Estimates, from a fitted model

Columns: ML-estimated Poisson's ratio; ML-estimated total thermal conductivity [W m⁻¹ K⁻¹]; ML-estimated bulk modulus B [GPa]
Ni5Si2 is 0.34 20.1 200
Ti15Cu3Sb10 is 0.26 6.9 115
Ba0.92Ni4Sb9.5Sn2.5 is 0.27 12.3 77
FMo3 is 0.33 14.6 231
Ti2V3C4O is 0.22 21.0 249
Ba5B4 is 0.27 1.49 21.2
Si0.15Ge0.85 (Fd-3m, no. 227) is 0.21 18.5 78
CdH4O4N10 (Pbcn, no. 60) is 0.31 1.38 15.0
Si0.9Sn0.1C1.017B0.015 is 0.17 73 201
GdNi2.6Co0.4 is 0.32 17.6 124
Ti0.8Hf0.2C0.86N0.1 is 0.18 28.5 240
YMn2NiSn is 0.28 7.0 85
ErSb0.98Bi0.02 is 0.25 15.6 65
Rh7Si3 is 0.33 11.5 232
Ce3EuHo2Nb4O19 is 0.30 1.89 140
Sr4InNbO8 is 0.27 1.49 117
CuSnH2O4 is 0.29 4.11 86
Ti2Ta3C2N3 is 0.24 26.4 326